The numbers that follow are not calculations or measurements: all are machine-learned estimates of what the specified method would give. Some random noise has been added.

ML-predicted HSE06 E_bind (positive means attraction) for neutral defects for Bi on Ce's site next to interstitial H in ceria (CeO2) (Fm-3m): 1.3 eV.
This section concerns Sn (100) on VN (001) with carbon impurities at 6.6e14 cm⁻² between them (remark: this method has passed no lab check, and failed one on pairs that react), whose relaxed film-substrate work of separation in ML-predicted r2SCAN+rVV10 is 0.9 J/m^2.
For a single arsenic atom replacing Si placed at the NbO-on-Si (111) interface (remark: an idealized interface), we find the ML-predicted r2SCAN interface segregation energy to be -1.3 eV.
Density functional theory with ML-predicted r2SCAN puts the segregation energy for arsenic on the Si sublattice sitting between the Al$_{0.6}$Hf$_{0.4}$O$_{1.7}$ film and the SiGe (001) surface (remark: an idealized interface; a learned potential made the glass) at -0.6 eV.
The ML-predicted HSE06 data give the pair binding energy for neutral defects (isolated defects minus complex) for S on Ge's site next to Sr on Ge's site in diamond-cubic Ge (Fd-3m) as 2.4 eV.
For a system consisting of the Co_i-Zn_i associate in diamond-cubic Ge, the ML-predicted HSE06 binding energy (positive if they attract) (between neutral defects) is about 1.4 eV.
With exchange and correlation described by ML-predicted HSE06, the binding energy (positive if they attract) (between neutral defects) for B replacing Al neighboring In replacing La in rhombohedral perovskite LAO is 0.7 eV.
Note on a monovacancy with two P substituted in its first shell in Ge with the B_i defect attached: attachment energy (one extra neutral interstitial joining a neutral cluster, positive if bound) with ML-predicted HSE06 is about 4.5 eV.
System: a single Zn2P2V defect in diamond cubic Si (Fd-3m); functional: ML-predicted HSE06; total neutral-cluster binding energy: 7.1 eV.
Question: For the N_i-Bi_P associate in gallium phosphide (GaP), what is the complex binding energy (energy released on pairing) for neutral pair from neutral constituents in ML-predicted HSE06? Answer: 0.27 eV.
The ML-predicted HSE06 prediction for the binding energy (positive if they attract) (between neutral defects) of Ba on Ti's site next to Sn on Ti's site in rutile TiO2 (P42/mnm) is about -0.10 eV.
Within the ML-predicted HSE06 approximation, the total binding energy (energy released on assembling the neutral cluster from isolated neutral defects) for a monovacancy with three Sb and one Ge substituted in its first shell in diamond cubic silicon takes the value about 5.0 eV.
Based on ML-predicted HSE06, the binding energy (positive if they attract) (between neutral defects) for Si on Mo's site next to Te on S's site in 2H-MoS2 (P63/mmc) is estimated at 0.4 eV.
